Surrogate-model predictions

P-31m CdAs2O6(10-10) with an I4/mmm In(101) overlayer
functional: ML-r²SCAN+rVV10
remark: this method failed a lab check: work of separation
work of separation: 1.8 J/m²

P6/mmm TaB2(0001) on P63mc GaN(11-20)
functional: ML-r²SCAN+rVV10
remark: this method failed a lab check: work of separation
work of separation: 3.2 J/m²

Pm-3m Ti3AlC(100) with a Pmmn Cu3Sn(001) overlayer
functional: ML-r²SCAN+rVV10
work of separation: 2.5 J/m²

Pm-3m PdCu3(111) on R-3c LaAlO3(10-11)
functional: ML-r²SCAN+rVV10
remark: this method failed a lab check: work of separation
work of separation: 1.1 J/m²

P63/mmc Cd(10-11) with a Pm-3m YAg(110) overlayer
functional: ML-r²SCAN+rVV10
work of separation: 2 J/m²

R-3m YOF(0001) with a F-43m GaAs(110) overlayer
functional: ML-r²SCAN+rVV10
work of separation: 0.2 J/m²

Sb(0001)/PtCoO2(01−12) interface
functional: ML-r²SCAN+rVV10
remark: this method has passed no lab check, and failed one on pairs that react
work of separation: 0.9 J/m²

P-31m CaSb2O6(10-12) with a Pna21 MgGeN2(010) overlayer
functional: ML-r²SCAN+rVV10
work of separation: 2.1 J/m²

Fm-3m Ni(111) on P-3m1 TiSe2(0001)
functional: ML-r²SCAN+rVV10
work of separation: 1.6 J/m²

Fd-3m Si(110) with a P4/mmm MnPt(001) overlayer
functional: ML-r²SCAN+rVV10
remark: this method failed a lab check: work of separation
work of separation: 3.5 J/m²

I4/mmm Ca4Sb2O(001) with a P63mc ZnO(10-10) overlayer
functional: ML-r²SCAN+rVV10
work of separation: 1.2 J/m²

P63/mmc Ti2GaC(0001) with a Fm-3m Co2FeAl(100) overlayer
functional: ML-r²SCAN+rVV10
work of separation: 4.9 J/m²

P6/mmm LaZn5(10-10) with a P4/mmm TiAl(110) overlayer
functional: ML-r²SCAN+rVV10
work of separation: 2.8 J/m²

C2/c Y2SiO5(10-1) on Fm-3m BaS(100)
functional: ML-r²SCAN+rVV10
work of separation: 1.2 J/m²

P6/mmm ScB2(11-20) with a P4/mmm Sr2Nb5O9(001) overlayer
functional: ML-r²SCAN+rVV10
work of separation: 2 J/m²

R-3m B6O(01-12) with an I41md NbP(001) overlayer
functional: ML-r²SCAN+rVV10
remark: this method failed a lab check: work of separation
work of separation: 4.2 J/m²

P6/mmm AlB2(0001) on Cmcm BaPd(111)
functional: ML-r²SCAN+rVV10
work of separation: 2.2 J/m²

RuAl(110)/MgB2(10−11) interface
functional: ML-r²SCAN+rVV10
remark: this method has passed no lab check, and failed one on pairs that react
work of separation: 3.6 J/m²

Cmcm YGe(111) with an I41/amd Sn(110) overlayer
functional: ML-r²SCAN+rVV10
work of separation: 1.4 J/m²

P63/mmc La(0001) with a R-3c Ti2O3(11-20) overlayer
functional: ML-r²SCAN+rVV10
work of separation: 1.9 J/m²

Fd-3m HfMo2(111) on Fd-3m Ti2C(111)
functional: ML-r²SCAN+rVV10
work of separation: 5.7 J/m²

Fm-3m Al(100) on R-3m RbErO2(0001)
functional: ML-r²SCAN+rVV10
remark: this method failed a lab check: work of separation
work of separation: 0.3 J/m²

I4/mmm MoSi2(110) with an I4/mmm In(110) overlayer
functional: ML-r²SCAN+rVV10
work of separation: 1.6 J/m²

I4/mcm Ba3SiO5(001) with a R-3m PtCoO2(0001) overlayer
functional: ML-r²SCAN+rVV10
remark: this method failed a lab check: work of separation
work of separation: 1.6 J/m²